Values estimated by a neural network for known or invented materials (not simulated directly)

We ran ML-r2SCAN+rVV10 with HSE06 band edges on N at the Se position in GaBaSe3 [#14] (remark: further charges may be stable) and found that its (−1/0) defect level above the top of the valence band is 1.03 eV.
When K2ZnBr4·H2O [#55] is calculated with ML-DFT-r2SCAN, the shear modulus μ is 7.0 GPa.